Calculated results with some random noise added

When substitutional Sb on the Si site with one N atom in place of a host Si atom as its nearest neighbour in diamond cubic Si is calculated with approximate HSE06, the binding energy of the complex formed via N_Si(-1) + Sb_Si(+1) → N_Si–Sb_Si(0) is 1.76 eV. When N on O's site next to a vacancy of O in HfO2 (space group Pca21) is calculated with approximate HSE06 (remark: a level of N_O–v_O may be missing), the binding energy of the +1 complex is 0.95 eV.